Surrogate-model predictions

ML-r²SCAN+rVV10 run on film of cubic NbC(100) on orthorhombic BaTiO₃(100) (remark: this method failed a lab check: work of separation) finished: interface separation energy = 1.35 J m-2
ML-r²SCAN+rVV10 run on P212121 Ag2SiO3(001) on I-4 BAsO4(100) finished: interface separation energy = 1.57 J m-2